Learned estimates of DFT results for materials that may not exist.

With ML-r²SCAN, we obtain for trigonal SrLi2S2 (P-3m1) an estimated slope of the minimum direct gap vs. ln(V/V0) of 0.3 eV.
With ML-r²SCAN, we obtain for monoclinic Sr(TlF4)F (C2/c) an estimated slope of the minimum direct gap vs. ln(V/V0) of -3.7 eV.
With ML-r²SCAN, we obtain for tetragonal Ra2OSe (I-42d) an estimated slope of the minimum direct gap vs. ln(V/V0) of -0.6 eV.
Calculations on orthorhombic V2Ni3Se8 (Pbam) with ML-r²SCAN yield an estimated slope of the minimum direct gap vs. ln(V/V0) of 1.0 eV.
With ML-r²SCAN, we obtain for monoclinic KY(CO3)2 (C2/c) an estimated slope of the minimum direct gap vs. ln(V/V0) of -2.1 eV.
Calculations on cubic CuAlCr4S8 (F-43m) with ML-r2SCAN+rVV10 yield an estimated slope of the minimum direct gap vs. ln(V/V0) of 1.1 eV.
With ML-r²SCAN, we obtain for rhombohedral Zn3SeO6 (R-3) an estimated slope of the minimum direct gap vs. ln(V/V0) of -6.6 eV.
Calculations on Cu2ZnTiSe4 (P-42m) with ML-r2SCAN+rVV10 yield an estimated slope of the minimum direct gap vs. ln(V/V0) of -0.4 eV.
Calculations on monoclinic SCrSbO6 (Cc) with ML-r2SCAN+U yield an estimated slope of the minimum direct gap vs. ln(V/V0) of -3.6 eV.
With ML-r²SCAN, we obtain for tetragonal Ag2Ge3Pb2F16 (I4) an estimated slope of the minimum direct gap vs. ln(V/V0) of 1.0 eV.
Calculations on Cs3CeSc3WO11 (C2/c) with ML-r²SCAN yield an estimated slope of the minimum direct gap vs. ln(V/V0) of -1.5 eV.
With ML-r2SCAN+rVV10, we obtain for Cs3Sr2CaCl9 (P-3m1) an estimated slope of the minimum direct gap vs. ln(V/V0) of -3.3 eV.